A fitted model's guesses for materials that may not exist.

Calculations on hexagonal PtSn(10-11) on cubic TiC(100), coincidence cell 2 with ML-r²SCAN+rVV10 (remark: this method failed a lab check) yield a work of separation per unit area of 2.31 J/m².

With ML-r²SCAN+rVV10, we obtain for orthorhombic BaZnOS(011) on cubic CaSe(100) (remark: this method failed a lab check) a work of separation per unit area of 0.69 J/m².

Calculations on hexagonal Mg(0001) on tetragonal Ba4Sb2O(001) with ML-r²SCAN+rVV10 (remark: this method failed a lab check) yield a work of separation per unit area of 0.56 J/m².

With ML-r²SCAN+rVV10, we obtain for tetragonal SnO(001) on rhombohedral BaTiO3(11-20), coincidence cell 2 (remark: this method failed a lab check) a work of separation per unit area of 0.38 J/m².